* Y2PdTl [Cmcm]: ML-DFT-r2SCAN volume-specific absorption cross-section σ_abs/V of a small sphere in H₂O (700–1350 nm) 6.33 μm²/μm³
* LaGa2Sb [P2_1/m]: ML-r²SCAN+rVV10 volume-specific absorption cross-section σ_abs/V of a small sphere in H₂O (700–1350 nm) 3.96 μm²/μm³
* YNi5P3 [Cmcm]: ML-DFT-r2SCAN volume-specific absorption cross-section σ_abs/V of a small sphere in H₂O (700–1350 nm) 5.87 μm²/μm³
* Hf3Tc2Ni [P4/mmm]: ML-DFT-r2SCAN volume-specific absorption cross-section σ_abs/V of a small sphere in H₂O (700–1350 nm) 5.31 μm²/μm³
* Ca3Ir2Co4 [P-6]: ML-DFT-r2SCAN volume-specific absorption cross-section σ_abs/V of a small sphere in H₂O (700–1350 nm) 4.96 μm²/μm³
* La2Ag2Sn [Immm]: ML-DFT-r2SCAN volume-specific absorption cross-section σ_abs/V of a small sphere in H₂O (700–1350 nm) 5.88 μm²/μm³
* Ni9RuCu2 [P-3m1]: ML-DFT-r2SCAN volume-specific absorption cross-section σ_abs/V of a small sphere in H₂O (700–1350 nm) 2.97 μm²/μm³
* Rh3Ga2Se2 [R-3m]: ML-DFT-r2SCAN volume-specific absorption cross-section σ_abs/V of a small sphere in H₂O (700–1350 nm) 5.08 μm²/μm³
* BaMn2Co6GePIr26 [Cmmm]: ML-DFT-r2SCAN volume-specific absorption cross-section σ_abs/V of a small sphere in H₂O (700–1350 nm) 2.65 μm²/μm³
* Sr3Pd2Al2 [Cmmm]: ML-DFT-r2SCAN volume-specific absorption cross-section σ_abs/V of a small sphere in H₂O (700–1350 nm) 6.94 μm²/μm³
* Lu6C5 [C2/m]: ML-DFT-r2SCAN volume-specific absorption cross-section σ_abs/V of a small sphere in H₂O (700–1350 nm) 8.27 μm²/μm³
* HfMoPdAl [F-43m]: ML-DFT-r2SCAN volume-specific absorption cross-section σ_abs/V of a small sphere in H₂O (700–1350 nm) 4.83 μm²/μm³
* LaTi5Al7Si3 [P6/mmm]: ML-DFT-r2SCAN volume-specific absorption cross-section σ_abs/V of a small sphere in H₂O (700–1350 nm) 4.60 μm²/μm³
* TiMoP2 [Pm]: ML-DFT-r2SCAN volume-specific absorption cross-section σ_abs/V of a small sphere in H₂O (700–1350 nm) 3.72 μm²/μm³
* Y2NiAlSi [Imm2]: ML-DFT-r2SCAN volume-specific absorption cross-section σ_abs/V of a small sphere in H₂O (700–1350 nm) 6.01 μm²/μm³
* Ta5Ir4O [P4/mmm]: ML-DFT-r2SCAN volume-specific absorption cross-section σ_abs/V of a small sphere in H₂O (700–1350 nm) 7.34 μm²/μm³
* Ga5GeBi4 [I4/m]: ML-r²SCAN+rVV10 volume-specific absorption cross-section σ_abs/V of a small sphere in H₂O (700–1350 nm) 1.98 μm²/μm³
* BaLa2B18 [P4/mmm]: ML-DFT-r2SCAN volume-specific absorption cross-section σ_abs/V of a small sphere in H₂O (700–1350 nm) 21.1 μm²/μm³
* YZr2In3 [P4/mmm]: ML-DFT-r2SCAN volume-specific absorption cross-section σ_abs/V of a small sphere in H₂O (700–1350 nm) 6.90 μm²/μm³
* NiPdCuAl [I-4m2]: ML-DFT-r2SCAN volume-specific absorption cross-section σ_abs/V of a small sphere in H₂O (700–1350 nm) 5.18 μm²/μm³
* VGa3Ni3Ru2Pt6 [Fm-3m]: ML-DFT-r2SCAN volume-specific absorption cross-section σ_abs/V of a small sphere in H₂O (700–1350 nm) 3.37 μm²/μm³
* BaLaMnS4 [P4/mmm]: ML-DFT-r2SCAN volume-specific absorption cross-section σ_abs/V of a small sphere in H₂O (700–1350 nm) 6.62 μm²/μm³
* Sr3Sc2In4 [C2/m]: ML-DFT-r2SCAN volume-specific absorption cross-section σ_abs/V of a small sphere in H₂O (700–1350 nm) 5.69 μm²/μm³
* ordered Hf0.5Zr0.5Mo2 [F-43m]: ML-DFT-r2SCAN volume-specific absorption cross-section σ_abs/V of a small sphere in H₂O (700–1350 nm) 2.84 μm²/μm³